Values estimated by a neural network for real and hypothetical materials (not first-principles results)

Li<sub>4</sub>SrSb<sub>2</sub>(01-12) surface [R-3m], from the bulk band edges; ML-r2SCAN+rVV10; ionisation energy: 3.0 eV
Y2Cu(SO4)2(MoO3)2 [P-1], (010) surface, from the bulk band edges; ML-r2SCAN; ionisation energy: 6.2 eV
Ba<sub>2</sub>SrSi<sub>3</sub>Ge<sub>3</sub>O<sub>15</sub>(20-1) surface [C2/c], from the bulk band edges; ML-r2SCAN; ionisation energy: 6.8 eV
Ga2ZrO5 [Cmcm], (111) surface, from the bulk band edges; ML-r2SCAN; ionisation energy: 7.2 eV
MgCdTe<sub>2</sub>(110) surface [Pmn2<sub>1</sub>], from the bulk band edges; ML-HSE06; ionisation energy: 6.0 eV
As<sub>3</sub>N<sub>5</sub>(310) surface [C2/c], from the bulk band edges; ML-HSE06; ionisation energy: 6.4 eV
MnSe<sub>3</sub>(101) surface [P-42<sub>1</sub>m], from the bulk band edges; ML-HSE06; ionisation energy: 5.7 eV
Ba2Ag(VO4)2 [Cm], (11-2) surface, from the bulk band edges; ML-HSE06; ionisation energy: 7.1 eV
BaAuO(BO<sub>3</sub>) [Ccc2], (010) surface plane, from the bulk band edges; ML-r2SCAN; ionisation energy: 5.7 eV
HfSi<sub>2</sub>O<sub>6</sub>(210) surface [Pbcn], from the bulk band edges; ML-r2SCAN; ionisation energy: 8.3 eV
Sc<sub>6</sub>Al<sub>4</sub>Se<sub>15</sub>(210) surface [I422], from the bulk band edges; ML-HSE06; ionisation energy: 6.3 eV
La<sub>2</sub>ZrO<sub>5</sub>(20-1) surface [C2/c], from the bulk band edges; ML-HSE06; ionisation energy: 6.6 eV
Li4Nb2Pd3Pb2S12 [Pbam], (110) surface, from the bulk band edges; ML-r2SCAN+rVV10; ionisation energy: 5.2 eV
Sr3TbP3 [Pnma], (103) surface, from the bulk band edges; ML-r2SCAN+rVV10 (remark: 4f levels left out); ionisation energy: 3.0 eV
Ba2V2TeO9 [P-1], (001) surface, from the bulk band edges; ML-r2SCAN; ionisation energy: 6.3 eV
B2MgS6 [P42/mnm], (100) surface, from the bulk band edges; ML-r2SCAN; ionisation energy: 6.1 eV
Cr<sub>2</sub>ZrO<sub>8</sub>(001) surface [Pmn2<sub>1</sub>], from the bulk band edges; ML-r2SCAN; ionisation energy: 9.0 eV
MgCd4Te5 [I-4m2], (101) surface, from the bulk band edges; ML-HSE06; ionisation energy: 5.9 eV
SrCaSi [Pnma], (101) surface, from the bulk band edges; ML-HSE06; ionisation energy: 3.0 eV
La<sub>3</sub>SbSe<sub>3</sub>(11-20) surface [R3c], from the bulk band edges; ML-HSE06; ionisation energy: 4.1 eV
Mg<sub>2</sub>SnCN<sub>4</sub>(010) surface [Pmn2<sub>1</sub>], from the bulk band edges; ML-HSE06; ionisation energy: 5.4 eV
Cs<sub>2</sub>PdBr<sub>4</sub>(110) surface [P4/mmm], from the bulk band edges; ML-r2SCAN+rVV10; ionisation energy: 4.8 eV
Sr2VF6 [P21/c], (010) surface, from the bulk band edges; ML-r2SCAN+U; ionisation energy: 3.7 eV
C<sub>8</sub>H<sub>16</sub>F<sub>4</sub>O<sub>2</sub>Te(100) surface [P-1], from the bulk band edges; ML-HSE06; ionisation energy: 6.8 eV